ML estimates for real and hypothetical materials:

With ML-r2SCAN+U, we obtain for orthorhombic BaNi2O4 (Cmmm, No. 65) a formation energy per atom of -1.6 eV/atom.
Calculations on hexagonal BaAgSb(10-12) with a tetragonal Cu2ZnGeSe4(101) overlayer, fit 2 with ML-r2SCAN+rVV10 with HSE06 band edges yield a VBO (film relative to the substrate) of -0.9 eV.
Calculations on monoclinic Ba7RhAu4 (Cm, No. 8) with ML-r2SCAN yield a formation energy per atom of -0.6 eV/atom.
With ML-r2SCAN, we obtain for cubic TiVCrAl (F-43m, No. 216) an average linear thermal expansion coefficient at room temperature of 9 ×10⁻⁶ K⁻¹.
Calculations on VIr on AlN(000-1) with ML-r2SCAN yield a γ_int of 2.3 J/m^2.
Calculations on Rb2ThSnTe4 (P2/m) with ML-r2SCAN+rVV10 yield an isotopically pure average lattice thermal conductivity at room temperature (r2SCAN, BTE) of 0.8 W m⁻¹ K⁻¹.
Calculations on ScNi2Ga on SiGe(110) with ML-r2SCAN yield a γ_int of 0.1 J/m^2.
With ML-r2SCAN+rVV10, we obtain for tetragonal SnF4(001)/tetragonal Pt2Si(100) (remark: this method failed a lab check) a W_sep of 0.4 J/m^2.
Calculations on the (21-30) hexagonal Cs4Rb2SbAs surface (P-6m2, No. 187) with ML-r2SCAN+rVV10 yield a VBM depth below vacuum of 1.7 eV.
With ML-r2SCAN+rVV10, we obtain for rhombohedral RbSmO2(10-14)/cubic BP(111)B (remark: this method failed a lab check) a W_sep of 1.6 J/m^2.
Calculations on the (010) monoclinic V5TaO12 surface (C2/m, No. 12) with ML-r2SCAN yield an E_surf of 0.9 J/m^2.
With ML-r2SCAN with hybrid band edges, we obtain for a B2Sr2O5 gate dielectric on single-layer WSe2 (remark: a learned potential made the glass; this method failed a lab check) a CBO (insulator relative to the semiconductor) of 3.0 eV.